Calculated results with some random noise added

Q: What does approximate hybrid DFT (HSE06) give for the complex formed by substitutional aluminum on the zirconium site and substitutional nitrogen on the oxygen site in ordered Hf₀.₅Zr₀.₅O₂ [Pc] (ordered alloy structure)?
A: The pair binding energy (positive means attraction) for Al_Zr⁻ + N_O⁻ ⇌ (Al_Zr–N_O)²⁻ is -0.64 eV.

Q: What does approximate hybrid DFT (HSE06) give for the complex formed by a hydrogen interstitial and the nitrogen self-interstitial in w-AlN?
A: The pair binding energy (positive means attraction) for Hᵢ⁺ + Nᵢ⁺ ⇌ (Hᵢ–Nᵢ)²⁺ is 0.14 eV.

Q: What does approximate hybrid DFT (HSE06) give for the complex formed by substitutional lanthanum on the hafnium site and substitutional strontium on the hafnium site in HfO₂ [Pca2₁] (remark: the host may rearrange around La_Hf–Sr_Hf(0))?
A: The pair binding energy (positive means attraction) for neutral pair from neutral constituents is -0.27 eV.

Q: What does approximate hybrid DFT (HSE06) give for the complex formed by an indium substitutional and a chromium interstitial in diamond cubic Si [Fd3̄m]?
A: The pair binding energy (positive means attraction) for EF = Ev + Eg/2 is 0.8 eV.